Machine-learning estimates, not calculations

formula, functional, remark, W_sep [J m-2]
film of tetragonal Hf3Te2(001) on tetragonal Mn3Ga(001), estimated r2SCAN+rVV10, -, 1.53
Fd-3m TiW(111) [bcc (111)] on P6/mmm SrPd5(10-10), estimated r2SCAN+rVV10, -, 5.1
film of cubic CoSi(110) on half-Heusler YNiSb(110), estimated r2SCAN+rVV10, this method failed a lab check: work of separation, 2.89
film of rhombohedral NaBiO3(0001) on rhombohedral MoS2(0001), estimated r2SCAN+rVV10, -, 0.33
Ti(0001) deposited on Pb-terminated PbTiO3(100), estimated r2SCAN+rVV10, this method failed a lab check: a work of adhesion's change between two substrates, 1.97
film of cubic Laves phase PrPt2(110) on FeB-type ZrGe(110), estimated r2SCAN+rVV10, -, 3.27
film of bcc Mo(110) on tetragonal MgH2(101), estimated r2SCAN+rVV10, this method failed a lab check: work of separation, 2.4
film of orthorhombic AlO2H(100) on tetragonal BaTiO3(100), estimated r2SCAN+rVV10, -, 0.9
film of cubic TiRu(100) on tetragonal ZrH2(112), estimated r2SCAN+rVV10, -, 3.32
Pm-3m Pd3Sn(100) on I41md TaP(001), estimated r2SCAN+rVV10, -, 4.73
film of cubic LaS(100) on monoclinic Ga4GeO8(20-1), estimated r2SCAN+rVV10, this method failed a lab check: work of separation, 1.17
film of pyrite-type PdAs2(100) on β-PbF2(110), estimated r2SCAN+rVV10, this method failed a lab check: work of separation, 0.43